Estimates for ideal, clean interfaces

Q: What does ML-estimated r2SCAN+rVV10 give for a film of YAg (100) (Pm-3m) on BaZrO3 (100) (Pm-3m) (remark: this method failed a lab check: work of separation)?
A: The work of interfacial separation is 1.8 J/m^2.

Task: estimate the ML-estimated r2SCAN+rVV10 result for a film of TaIr3 (100) (Pm-3m) on Co (10-11) (P6_3/mmc).
Answer: work of interfacial separation 5.16 J/m^2

Q: What does ML-estimated r2SCAN+rVV10 give for the TiN (001)/calcium hexaboride-structured YB6 (111) interface (remark: this method has passed no lab check, and failed one on pairs that react)?
A: The work of separation (WoS) is 1.28 J/m^2.

Q: What does ML-estimated r2SCAN+rVV10 give for a film of MnAl (001) (P4/mmm) on HfN (100) (Fm-3m)?
A: The work of interfacial separation is 2.72 J/m^2.

Task: estimate the ML-estimated r2SCAN+rVV10 result for P42/mnm CrO2(101) on Fd-3m LuIr2(111).
Answer: work of interfacial separation 3.51 J/m^2

Q: What does ML-estimated r2SCAN+rVV10 give for a film of Nb3B4 (001) (Immm) on HfO2 (11-1) (P2_1/c) (remark: this method failed a lab check: work of separation)?
A: The work of interfacial separation is 2.26 J/m^2.

Task: estimate the ML-estimated r2SCAN+rVV10 result for the Pd (001)/CrB-structured NbB (111) interface (remark: this method has passed no lab check, and failed one on pairs that react).
Answer: work of separation (WoS) 4.8 J/m^2

Q: What does ML-estimated r2SCAN+rVV10 give for a film of NbSi2 (10-11) (P6_222) on NiAl (110) (Pm-3m)?
A: The work of interfacial separation is 3.17 J/m^2.